Estimated by a model fitted to DFT

- quartz (SiO₂) in P3₂21, H–Y complex (Hᵢ–Y_Si): ML-estimated HSE06 binding energy for EF = Ev + Eg/2 (energy cost of separating the pair) 2.27 eV
- h-BN in P63/mmc, As on N's site next to interstitial H: surrogate HSE06 binding energy for As_N⁰ + Hᵢ⁰ → (As_N-Hᵢ)⁰ (energy cost of separating the pair) 1.44 eV
- zinc-blende ZnSe in F-43m, Fe–Ca complex (Feᵢ–Ca_Zn): surrogate HSE06 binding energy for neutral defects (energy cost of separating the pair) 0.15 eV
- ferroelectric orthorhombic HfO₂, Si–Lu complex (Si_Hf–Lu_Hf): ML-estimated HSE06 binding energy for Lu_Hf¹⁻ + Si_Hf¹⁻ → (Lu_Hf-Si_Hf)²⁻ (energy cost of separating the pair) 0.06 eV
- beta-Ga₂O₃, F–Cl complex (Fᵢ–Cl_O): surrogate HSE06 binding energy for n-type limit, EF = Ec (energy cost of separating the pair) 0.88 eV
- zinc-blende SiGe in F-43m, C–Ga complex (Cᵢ–Ga_Si), ordered alloy: ML-predicted HSE06 binding energy for Ga_Si¹⁻ + Cᵢ⁰ → (Ga_Si-Cᵢ)¹⁻ (energy cost of separating the pair) 0.27 eV
- wurtzite GaN in P6₃mc, F–S complex (Fᵢ–S_N): ML-predicted HSE06 binding energy for S_N¹⁺ + Fᵢ¹⁺ → (S_N-Fᵢ)²⁺ (energy cost of separating the pair) -0.28 eV
- zircon (ZrSiO₄), Li–C complex (Li_Zr–C_O): ML-predicted HSE06 binding energy for p-type limit, EF = Ev (energy cost of separating the pair) 3.43 eV
- wurtzite AlN, Sn–Br complex (Sn_Al–Br_N): surrogate HSE06 binding energy for Br_N⁰ + Sn_Al¹⁺ → (Br_N-Sn_Al)¹⁺ (energy cost of separating the pair) 1.62 eV
- hexagonal La₂O₃, Nb–C complex (Nb_La–C_La): surrogate HSE06 binding energy for C_La¹⁺ + Nb_La²⁺ → (C_La-Nb_La)³⁺ (energy cost of separating the pair) 0.8 eV
- GaSb-I, S–Cu complex (S_Sb–Cu_Ga): estimated HSE06 binding energy for Cu_Ga¹⁻ + S_Sb¹⁺ → (Cu_Ga-S_Sb)⁰ (energy cost of separating the pair) 0.62 eV
- α-Ge, O–Pt complex (Oᵢ–Pt_Ge): ML-estimated HSE06 binding energy for Pt_Ge¹⁻ + Oᵢ⁰ → (Pt_Ge-Oᵢ)¹⁻ (energy cost of separating the pair) 0.48 eV
- HfSiO₄ in I4₁/amd, K–P complex (Kᵢ–P_Si): ML-predicted HSE06 binding energy for neutral defects (energy cost of separating the pair) 3.45 eV
- fluorite CaF₂, Cu–As complex (Cuᵢ–As_Ca): ML-predicted HSE06 binding energy for As_Ca¹⁺ + Cuᵢ¹⁺ → (As_Ca-Cuᵢ)²⁺ (energy cost of separating the pair) 0.49 eV
- zinc-blende InP in F-43m, Co–Mg complex (Coᵢ–Mg_In): ML-predicted HSE06 binding energy for p-type limit, EF = Ev (energy cost of separating the pair) 0.86 eV
- 4H-SiC, Se–La complex (Se_C–La_Si): estimated HSE06 binding energy for La_Si¹⁻ + Se_C⁰ → (La_Si-Se_C)¹⁻ (energy cost of separating the pair) 0.6 eV